The following values are all machine-learning estimates of the named functional's results, rather than calculations or measurements. Some random noise has been added.

Turning to a substitutional B atom at the BaGe/Si(001) interface (remark: an idealized interface), the surrogate r2SCAN minimum segregation energy (interface minus semiconductor interior, at the most favourable site) amounts to about -0.5 eV.
Surrogate HSE06 puts the E_b (positive = bound) for neutral defects for interstitial F next to interstitial Hf in cubic BAs (F-43m) at 1.7 eV.
Result for substitutional Ga on the Ge site located at the Ge(110)/IrGe (MnP type) boundary (remark: an idealized interface), surrogate r2SCAN level, interface segregation energy (lowest-energy interface site minus semiconductor bulk site): -0.8 eV.
For the interfacial dopant segregation energy of an interface between Be and Ge(111) containing the Sc_i defect (remark: an idealized interface), surrogate r2SCAN yields about -1.3 eV.
For Pt(001) deposited over Cl impurities at 5.8e14 cm⁻² on PtCoO2(11-20) (delafossite structure) (remark: this method has passed no lab check, and failed one on pairs that react), surrogate r²SCAN+rVV10 gives the relaxed separation work (lower of the values for leaving the impurity on the film or on the substrate) as 1.2 J/m^2.
Within the surrogate HSE06 approximation, the neutral-interstitial binding energy for a dopant-vacancy complex of composition Zn3V in diamond cubic silicon (Fd-3m, cubic) with the H_i defect attached takes the value 2.8 eV.
In the surrogate HSE06 description of the Pd_Ti–Ni_i center in anatase titanium dioxide, the binding energy (positive if they attract) (between neutral defects) is about 3.0 eV.
In the case of a tantalum substitutional on molybdenum neighboring a sulfur-site vacancy in 2H-MoS2 (P6_3/mmc), the binding energy (neutral defects, > 0 is attractive) from surrogate HSE06 is about 1.0 eV.
Here the segregation energy (negative when the best interface site is more stable than a site inside the semiconductor) for an extra C atom between lattice sites at the buried interface of Au-covered Ge(111) (remark: an idealized interface) is given by surrogate r2SCAN as -1.4 eV.
Within the surrogate HSE06 approximation, the complex binding energy (positive if bound) for neutral defects for the Pd–H complex (Pd(i)–H(O)) in antiferrodistortive strontium titanate takes the value 3.15 eV.
If surrogate r2SCAN is used for a layer of TiN(001) on a substrate of CaF2(110) (fluorite structure) with a sheet density of 1.3e15 B atoms per cm² sandwiched between them (remark: not checked against measurements), the resulting impurity-modified work of separation is about 0.9 J/m^2.
As for Re(0001)/WO3(010) (monoclinic tungsten trioxide structure) with F impurities at 4.5e14 cm⁻² between film and substrate (remark: not checked against measurements), the relaxed separation energy per unit area with surrogate r2SCAN comes out at about 1.2 J/m^2.
Within the surrogate r2SCAN approximation, the segregation energy (final minus initial energy as the dopant leaves the semiconductor interior for the best interface site) for the Sn_Si substitutional defect at the junction of ZrIr2 and Si(001) (remark: an idealized interface) takes the value -0.19 eV.
Note that the surrogate r2SCAN solute segregation energy (energy with the dopant at its preferred interface site less that with it in the semiconductor) for Be occupying one Si site at the junction of Zr2Si and SiGe(001) (remark: an idealized interface) is about -1.0 eV.
Within the surrogate HSE06 approximation, the binding energy for neutral defects (isolated defects minus complex) for the Cr-Cu pair (Cr_Mo–Cu_Mo) in molybdenite (MoS₂) (P6₃/mmc) takes the value 1.06 eV.
Within surrogate HSE06, the pair binding energy (neutral pair from neutral constituents, > 0 is attractive) for a vacancy of Ti next to Ru on Ti's site in anatase TiO2 (I41/amd) comes to 1.5 eV.
For reference, the surrogate HSE06 binding energy (positive if they attract) (between neutral defects) for the complex formed by an As-on-O substitution and a Ti-on-Al substitution in θ-Al2O3 is 3.6 eV.
The surrogate HSE06 result for the binding energy (positive means attraction) for neutral defects of Hf on Si's site next to interstitial Pd in diamond cubic Si (Fd-3m) is 0.82 eV.
